Surrogate-model predictions

ML-predicted HSE gives a complex of an As atom occupying an O lattice site and a Si atom occupying a Hf lattice site in ferroelectric orthorhombic hafnium oxide (remark: shallow levels aren't counted) a trap level Et − Ev (+1/−1) of 2.73 eV.